Estimates, from a fitted model

Columns: ML-estimated room-temperature thermal conductivity [W/(m K)]; ML-estimated modulus of rigidity [GPa]; ML-estimated bulk modulus [GPa]
H6NO4Sb, 0.94 11 20.0
YbMn2Bi2, 2.92 22 39.2
Zn0.4Mg0.6As2, 2.52 25 49.3
RbLi3Se2, 2.34 18 27.1
Sr(MgP)2, 6.9 42 55
IrS2O6, 6.8 22 32.5
Al2CO5, 7.1 90 134
LiCdAsS3, 0.96 17 34.6
CeOCoSe2, 1.79 35 78
Gd2C2O7, 2.25 49 108
rhombohedral Mn0.97Fe0.006Co0.014Mg0.005CO3 (R-3c), 4.51 48 111
MnO1.2Se0.8, 3.12 31 79
orthorhombic Sr2MgSb2 (Pnma), 1.18 22 35.1
RbNa2As, 1.08 11 21.8
GeSb4Se7, 0.73 21 42.7
InSb0.36As0.64, 8.2 26 55